Values estimated by a neural network for known or invented materials.

[ML-r2SCAN+rVV10] La2CoGaSb (P4/mmm): atomization energy per atom with SOC = 4.5 eV/atom